{"formula": "K₃LaV₃Ru₃O₁₉", "sg": "No. 146", "xc": "ML-r2SCAN", "predicted Eg [eV]": 0.04}